Estimated by a model fitted to DFT

formula	functional	ideal work of separation [J m⁻²]
orthorhombic FeB(210) with a tetragonal WSi2(101) overlayer	ML-r2SCAN+rVV10	3.35
orthorhombic AuSn4(110) with a tetragonal TaNi2(001) overlayer	ML-r2SCAN+rVV10	2.97